Ba3LaMg32Te4Pd32 (Cm) was studied in ML-r²SCAN, where its K0 equals 65 GPa. A lithium-on-magnesium substitution (Li_Mg) in cubic Ba₂MgWO₆ (Fm3̄m) was studied in ML-HSE06 (remark: further charges may be stable), where its (0/-) charge transition level above the VBM equals 0.58 eV.